formula & symmetry & theory & ν of the strongest IR band [cm⁻¹] \\
\hline
Hg$_2$Cd$_3$SbS$_2$I$_9$ & C2/c, #15 & ML-r²SCAN & 190 \\
Ca3Tl3TaSi2O14 & C2/m & ML-r²SCAN & 738 \\
V$_2$HoCaO$_6$ & Pc, #7 & ML-r²SCAN & 391 \\
AgGeSeO6 & C2/c & ML-r²SCAN and HSE06 & 549 \\
MnMg$_5$Cl$_{12}$ & Pba2, #32 & ML-r²SCAN+U+rVV10 and HSE06 & 265 \\
GaScCa$_3$O$_6$ & R3m, #160 & ML-r²SCAN & 314 \\
Rb$_2$AsO$_3$F & Pnma, #62 & ML-r²SCAN & 894 \\
LaScO3 & Pnma & ML-r²SCAN & 288 \\
Cd3ZnTe4 & I-42m & ML-r²SCAN+rVV10 and r²SCAN & 154 \\
NbCsI$_6$ & C2/c, #15 & ML-r²SCAN+rVV10 and r²SCAN & 150 \\
ZnLiAs & F$\bar{4}$3m, #216 & ML-r²SCAN & 300 \\
CrIn$_3$Mg$_2$Te$_8$ & R$\bar{3}$m, #166 & ML-r²SCAN and HSE06 & 194 \\
Nb$_2$Pr$_2$O$_7$Cl$_2$ & C2/m, #12 & ML-r²SCAN & 300 \\
HfCaNa$_2$Te$_4$ & P$\bar{1}$, #2 & ML-r²SCAN+rVV10 and r²SCAN & 123 \\
GaCsF$_6$ & R$\bar{3}$, #148 & ML-r²SCAN & 567 \\
orthorhombic HfNbO4F & P222_1, orthorhombic & ML-r²SCAN & 555 \\